Properties predicted by machine learning for possibly hypothetical materials (not first-principles results)

Calculations on Pt alloyed with Ca (T = 900 K) with ML-r²SCAN yield a GB segregation free energy of -0.75 eV.

With ML-r²SCAN, we obtain for Mg56TiGe7N48 (space group F222) an estimated band gap of 2.04 eV.